Estimates, from a fitted model

For each compound: ML-estimated energy gap [eV]; ML-estimated modulus of compression [gigapascals]; ML-estimated heat of formation [eV per atom]; ML-estimated atomic volume Ω [Å³ per atom]
K₂Nb₄Mo₄O₁₉ | 1.81 89 -2.47 13.64
PNI₂ | 2.87 11.9 -0.13 31.9
Sn0.1Ti0.9BrO | 1.55 31.2 -2.36 20.0
Lu₀.₆₇Er₀.₃₃PO₄ | 8.29 160 -3.37 11.76
Ge₂S₃ | 2.44 19.6 -0.42 23.3
Y7BiS8O4 | 2.01 88 -2.62 19.41
NaBr₀.₉Cl₀.₁ | 6.87 21.2 -1.88 26.4
Eu₂Pt₂O₇ | 1.64 197 -2.00 12.34
BaLa0.7Bi0.3ClO2 | 3.75 56 -3.00 21.7
Ti0.98Fe0.02S2 | 0.75 45.8 -1.43 19.10
La₁₂VO₂₀ | 3.61 116 -3.66 16.80
In₀.₇₉Ga₀.₂₁As (F-43m) | 0.53 61 -0.30 26.7
Ca0.95Ba0.05AgP | 0.90 72 -0.82 20.5
Te₀.₉Pt₀.₁I | 0.89 16.9 -0.18 37.9
Ba₂CuTe₀.₈₄W₀.₁₆O₆ | 2.61 105 -2.20 13.70
Rb3Bi2Cl9 | 3.02 15.3 -1.58 32.0
Pr₃Mn₂Cl₃O₇ | 1.90 83 -2.87 15.21
TeBi(SeO₄)₂ | 3.47 41.2 -1.03 14.83
PrZn2SbO6 | 3.55 150 -2.31 12.36
BeCu₂Se₄Si | 2.74 83 -0.53 19.72
Cs₁.₉₉Na₀.₀₁S₃ | 2.40 14.9 -1.03 34.6
ScFeO₂ | 2.37 148 -2.70 11.78
Y₀.₁Er₀.₉Ni₀.₉₆Sb (F-43m) | 0.17 98 -0.96 20.7
GaN0.8Sb0.2 | 1.09 139 -0.42 14.25